Machine-learning estimates, not calculations

alpha-quartz SiO2 (space group P3221), 1NN complex of one As atom in place of a host Si atom with one Fe atom in an interstitial position
functional: surrogate HSE06
remark: shallow levels aren't counted
transition level above valence band (+2/+1): 1.56 eV

monoclinic ZrO2 (space group P21/c), first-neighbour pair formed by N at an interstitial site and Zr at an interstitial site
functional: ML-estimated HSE06
remark: shallow levels aren't counted
transition level above valence band (+5/+3): 1.49 eV

wurtzite AlN, 1NN complex of one Nb atom in place of a host Al atom with the Sb_Al substitutional defect
functional: surrogate HSE06
remark: shallow levels aren't counted
thermodynamic +3/+2 level above the valence band: 2.49 eV

α-Al2O3, N at an O site next to Si replacing an O atom
functional: estimated HSE06
remark: shallow levels aren't counted
energy of the +1/0 transition above the valence band top: 3.93 eV

bixbyite In2O3, Ca on In's site next to interstitial H
functional: surrogate HSE06
remark: shallow levels aren't counted
energy of the +1/0 transition above the valence band top: 0.33 eV

polar orthorhombic HfO2, Na atom occupying a Hf site paired with Zr on the Hf site
functional: ML-estimated HSE06
remark: shallow levels aren't counted
position of the +1/0 level above the VBM: 0.68 eV

2H-WSe2 (space group P63/mmc), C on Se's site next to interstitial Li
functional: estimated HSE06
remark: shallow levels aren't counted
energy of the 0/-1 transition above the valence band top: 0.56 eV

Hf0.5Zr0.5O2 in hafnia's polar orthorhombic form, with Hf and Zr in alternate (001) planes, complex of a carbon interstitial and a Na_i interstitial
functional: estimated HSE06
remark: shallow levels aren't counted
transition level above valence band (+1/-1): 3.47 eV

wurtzite GaN, extra Mn atom between lattice sites adjacent to one Mo atom in place of a host Ga atom
functional: ML-HSE06
remark: shallow levels aren't counted
E(+4/+3) − E_VBM: 0.76 eV

zircon, ZrSiO4, substitutional Hf on the Si site adjacent to the Zn-on-Si substitution
functional: ML-estimated HSE06
remark: shallow levels aren't counted
(-1/-2) level measured from the valence band maximum: 1.71 eV

4H-SiC (space group P63mc), nearest-neighbor pair of Mg substituting for C and Ga replacing a Si atom
functional: surrogate HSE06
remark: shallow levels aren't counted
transition level above valence band (-1/-2): 2.23 eV

InGaZnO4 (space group P2/m), Se on O's site next to interstitial Mn, an ordered alloy
functional: ML-predicted HSE06
remark: shallow levels aren't counted
E(+6/+5) − E_VBM: 0.05 eV

rock-salt MgO, Li_Mg-K_i pair
functional: ML-HSE06
remark: shallow levels aren't counted
transition level above valence band (+1/0): 0.16 eV

2H-WS2 (space group P63/mmc), Ta substituting for W next to Y substituting for W
functional: ML-predicted HSE06
remark: shallow levels aren't counted
thermodynamic -2/-3 level above the valence band: 1.17 eV

hexagonal BN, complex of Si replacing a B atom and Ta on the B site
functional: ML-HSE06
remark: shallow levels aren't counted
transition level above valence band (+1/0): 3.14 eV

silicon, complex of the C interstitial and Ag substituting for Si at nearest-neighbour separation
functional: ML-predicted HSE06
remark: shallow levels aren't counted
(-1/-2) level measured from the valence band maximum: 1.14 eV